Surrogate-model predictions

Task: estimate the ML-HSE06 result for interstitial Ni complexed with interstitial Cl in diamond cubic elemental silicon (remark: shallow levels aren't counted).
Answer: transition level above valence band (+1/0) 1.02 eV

Task: estimate the ML-HSE06 result for Hf-site Sc complexed with Hf-site Na in HfO2 (hafnium(IV) oxide) (space group Pca2_1) (remark: shallow levels aren't counted).
Answer: transition level above valence band (0/-1) 1.01 eV

Task: estimate the ML-HSE06 result for interstitial N complexed with Hf-site Mg in ordered Hf0.5Zr0.5O2 (space group Pc) (chemically ordered alloy) (remark: shallow levels aren't counted).
Answer: transition level above valence band (0/-1) 2.66 eV